Rough figures, taken from calculations and perturbed at random.

As for MoS2 on SbI3 (remark: this method failed a lab check: barrier for holes), the valence band offset of the bottom layer with respect to the top layer with approximate r²SCAN+rVV10 with HSE06 band edges comes out at about 0.1 eV.
If approximate r²SCAN+rVV10 with HSE06 band edges is used for a PbBi2Te4/SnSe2 van der Waals heterostructure (remark: this method failed a lab check: barrier for holes), the resulting valence band offset of the bottom layer with respect to the top layer is about -0.5 eV.
The value we adopt for the approximate r²SCAN+rVV10 with HSE06 band edges n-SBH of Ir(001) on Al2O3(11−20) (corundum structure) is 3.93 eV.
Next is interstitial Be diffusion in bulk 2H-WS2 (q=+2), where approximate r²SCAN puts the energy barrier for migration within the (0 0 1) plane at about 0.70 eV.
The Eb for (P_{Ge}-Sn_{Ge})• from P_{Ge}• + Sn_{Ge}× (isolated defects minus complex) for a defect pair of a P dopant on a Ge site and a Sn dopant on a Ge site in zinc-blende Si0.5Ge0.5 (modeled as an ordered alloy) (remark: P_Ge–Sn_Ge(+1) can rearrange into a lower defect; Sn_Ge(0) can rearrange into a lower defect), according to approximate HSE, is about -0.06 eV.
For the ΔE for impurity transfer (bulk Ge → bulk Si0.5Ge0.5) for the Si0.5Ge0.5/Ge(001) heterojunction with an interfacial Ge or Si atom replaced by Zn (2D concentration of 1.55×10¹⁴ atoms per cm²) (remark: the alloy is an ordered stand-in), the approximate HSE value is about 0.4 eV.
The E_seg relative to the bulk for As for Si in plane 2 (site 4, with 4 Si as neighbours) at a contact of amorphous Pt0.50Si0.50 on Si, sample 2, according to approximate HSE06 + SOC, is -1.4 eV.
With exchange and correlation described by approximate HSE, the Eb for (C_{O}-F_{i})••• from C_{O}•••• + F_{i}′ (isolated defects minus complex) for a defect pair of a C dopant on an O site and the F interstitial in monoclinic ZrO2 (remark: C_O–F_i(+3) can rearrange into a lower defect; C_O–F_i can rearrange into a lower defect; the host may rearrange around C_O(+4); F_i can rearrange into a lower defect) is about 2.00 eV.
Next is a-ZrO2 with a largely disordered Pb overlayer (remark: a learned potential made the glass; doubtful), where approximate r²SCAN with HSE06 band edges puts the p-SBH at 4.3 eV.
At the approximate HSE level, the Eb for Fermi energy at the conduction band edge (isolated defects minus complex) for Mn on Ga's site next to Zn on Ga's site in wurtzite GaN (P63mc) is -0.38 eV.
For a system consisting of Al_Si at the a-Ti0.33(Si,Ge)0.67/Si0.5Ge0.5 contact (sample 4, plane 5, site 1, neighbours: 1 Ge, 3 Si), the approximate r²SCAN (Ansatz, on VASP's structure) ΔSBH for electrons is 0.97 eV.
The approximate dielectric-dependent hybrid + SOC valence band offset of the first layer with respect to the second layer for β-Ga2O3/β-AlIn0.25Ga0.75O3 on β-AlIn0.25Ga0.75O3(001) (remark: this method failed a lab check: barrier for holes) is about 0.1 eV.
The entry for Pb in place of Si at the interface of GaP on Si(001) (1.69×10¹⁴ per cm²) records the approximate HSE energy at the substitutional site in the third Si atomic layer relative to the main interface site as 0.04 eV.
Density functional theory with approximate r²SCAN puts the impurity energy at the interface relative to the Si interior for Si0.5Ge0.5 on (110) Si with P substitution for either Ge or Si at the interface (2D concentration of 0.6×10¹⁴ atoms per cm²) (remark: the alloy is an ordered stand-in) at about 0.02 eV.
The approximate r²SCAN data give the metastable (2-/3-) thermodynamic transition level above the valence band edge for a defect pair of a Cd dopant on an In site and an In vacancy in zinc-blende InP (remark: Cd_In–v_In can rearrange into a lower defect) as 1.28 eV.
Next is a defect pair of a N vacancy and the H interstitial in β-Si3N4 (P6_3/m) (remark: the host may rearrange around v_N–H_i(0)), where approximate r²SCAN puts the (2+/0) thermodynamic transition level above the valence band edge at about 0.81 eV.
Applied to Se in place of Ge or Si at the interface of Si0.5Ge0.5 on Si(110) (1.19×10¹⁴ per cm²) (remark: the alloy is an ordered stand-in), approximate HSE gives the impurity energy at the interface relative to the Si interior as about -0.03 eV.
